Estimates, from a fitted model

Columns: ML-estimated band gap [eV]; ML-estimated melting point [K]
CeS<sub>2</sub>O<sub>8</sub> | 3.4 831
CrAsSe<sub>3</sub> | 0.78 996
Sn<sub>0.2</sub>Ge<sub>0.8</sub>SSe | 2.4 875
Cr<sub>2</sub>GeSe<sub>4</sub> | 0.79 1189
MoS<sub>1.78</sub>Se<sub>0.22</sub> | 1.8 1520
LiNaSe | 3.4 1218
Ca3K0.03Li0.97RuO6 | 1.4 1878
KSr<sub>0.05</sub>Eu<sub>0.95</sub>PSe<sub>4</sub> | 2.0 990
BaLi<sub>0.3</sub>Rb<sub>0.7</sub>Sb | 1.0 1203
Li<sub>2</sub>MgSiSe<sub>4</sub> | 3.3 1111
Pb<sub>0.95</sub>Eu<sub>0.05</sub>Te | 0.40 1214
Hg<sub>0.17</sub>Cd<sub>0.83</sub>Te | 0.9 1202
Ba<sub>3</sub>Er<sub>2</sub>P<sub>4</sub>O<sub>16</sub> (Pbcn) | 6.8 1725
Cs<sub>4</sub>La<sub>2</sub>S<sub>19</sub>Sn<sub>6</sub>Zn<sub>2</sub> | 2.6 1114
Hf<sub>0.6</sub>Si<sub>0.4</sub>S<sub>2</sub> | 2.3 1533
AlAs<sub>0.07</sub>Sb<sub>0.93</sub> | 1.6 1274